Estimates for ideal, clean interfaces

- fcc Al(100)/tetragonal Mo3B2(100): estimated r2SCAN+rVV10 work of separation (WoS) 3.93 J/m^2
- P6/mmm FeSn(20-21) on R-3m RbSmSe2(10-14): estimated r2SCAN+rVV10 (remark: this method failed a lab check: work of separation) work of separation (WoS) 0.75 J/m^2
- cubic CoSi2(111)/fluorite-type PrH2(111): estimated r2SCAN+rVV10 work of separation (WoS) 2.8 J/m^2
- Zn(0001) on Sr-ended SrZrO3(010) (orthorhombic perovskite structure): estimated r2SCAN+rVV10 (remark: this method failed a lab check: a work of adhesion's change between two substrates) interfacial cleavage energy 0.92 J/m^2
- I4/mmm ZrAl3(101) on Pm-3m AuZn(110): estimated r2SCAN+rVV10 work of separation (WoS) 2.68 J/m^2
- cubic ZrMo2(111)/fcc Rh(100): estimated r2SCAN+rVV10 work of separation (WoS) 5.99 J/m^2
- brownmillerite Ba2In2O5(100)/tetragonal Ba2ZrO4(001): estimated r2SCAN+rVV10 work of separation (WoS) 1.3 J/m^2
- hexagonal Dy(0001)/orthorhombic V3B4(112): estimated r2SCAN+rVV10 work of separation (WoS) 3.66 J/m^2
- fcc Au(100)/monoclinic NbSb2(20-1): estimated r2SCAN+rVV10 work of separation (WoS) 1.77 J/m^2
- cubic TlBr(110)/orthorhombic Sr3As4(010): estimated r2SCAN+rVV10 work of separation (WoS) 0.79 J/m^2
- orthorhombic Mo2C(101)/monoclinic TaSe3(10-1): estimated r2SCAN+rVV10 work of separation (WoS) 1.74 J/m^2
- tetragonal Zr3GeO8(001)/rhombohedral BaNiF6(10-10): estimated r2SCAN+rVV10 work of separation (WoS) 0.59 J/m^2